Machine-learning estimates for materials that may not exist (not calculations)

We ran ML-r2SCAN+rVV10 on CsK4LiIn2NHS5 (space group P1) and found that its Young's modulus is 31 GPa.

We ran ML-r2SCAN meta-GGA on lithium manganese silicide (Li2MnSi) (space group P6_3/mmc) and found that its Young's modulus is 102 GPa.

We ran ML-r2SCAN+rVV10 on magnesium selenide (MgSe) (space group P6_3mc) and found that its Young's modulus is 45 GPa.

When Mn24RhP7Te32 (space group P1) is calculated with ML-r2SCAN+rVV10, the Young's modulus is 41 GPa.